Formula & Space group & Case & Functional & Remark & Result \\
\hline
Ge$_{14}$Se$_{76}$Te$_{10}$ glass & - & - & ML-r2SCAN with HSE06's shift & a learned potential made the glass; this method failed a lab check & estimated E$_{Tauc}$ 1.40 eV \\
YSc$_2$As$_4$P$_2$Ru$_6$ & C2/c & - & ML-r2SCAN & - & bulk modulus B$_0$ 171 GPa \\
Li$_6$Cr$_2$Ag$_3$F$_{14}$ & P$\bar{1}$ & - & ML-r2SCAN+U, with HSE06's ε∞ & - & static dielectric constant ε$_0$ 8.2 \\
IrP2 & P21/c & S on P's site, in the growth that favours it most & ML-r2SCAN with HSE06 band edges & further charges may be stable & E$_{form}$ (E$_F$ at midgap) 0.43 eV \\
P4Se10 & R3c & - & ML-r2SCAN+rVV10 & - & bulk modulus B$_0$ 11.0 GPa \\
Mg(0001) on MgCO3(10−14) (calcite structure) & - & - & ML-r2SCAN+rVV10 with HSE06 band edges & - & n-type SBH 1.79 eV \\
Bi(0001) on Al-ended LiAlO2(101) (γ-LiAlO2 structure) & - & - & ML-r2SCAN+rVV10 with HSE06 band edges & - & n-type SBH 3.04 eV \\
Ta$_2$PdPt$_6$ & C2/m & - & ML-r2SCAN & - & free-carrier plasma frequency 3.32 eV \\